Compound  Space group  Theory  Remark  Result
a-B0.625C0.194N0.181:H (28 at.% H, 1.783 g/cm3)  -  ML-r2SCAN  a learned potential made the glass  static dielectric constant 6.57
TaPaNpN2  P-6, No. 174  ML-r2SCAN  -  ħω_p 2.40 eV